Rough figures, taken from calculations and perturbed at random

## hafnon (hafnium orthosilicate), aluminum–silicon complex (AlSi–SiHf)
approximate hybrid DFT (HSE06) results
remark: Al_Si–Si_Hf can rearrange into a lower defect; the host may rearrange around Al_Si–Si_Hf(+2); the host may rearrange around Si_Hf(+2)
binding energy (positive if they attract) (Al_Si(0) + Si_Hf(+2) → Al_Si–Si_Hf(+2)): 1.12 eV

## monoclinic hafnium dioxide, barium–indium complex (BaHf–InHf)
approximate hybrid DFT (HSE06) results
remark: the host may rearrange around Ba_Hf–In_Hf(0); the host may rearrange around Ba_Hf(0)
binding energy (positive if they attract) (between neutral defects): 1.02 eV

## wurtzite gallium(III) nitride (space group P63mc), carbon–fluorine complex (C_N–F_i)
approximate hybrid DFT (HSE06) results
remark: C_N–F_i can rearrange into a lower defect; F_i can rearrange into a lower defect
binding energy (positive if they attract) (between neutral defects): 2.37 eV

## zincite (zinc(II) oxide), hydrogen–hydrogen complex (H_i–H_i)
approximate hybrid DFT (HSE06) results
binding energy (positive if they attract) (between neutral defects): 0.44 eV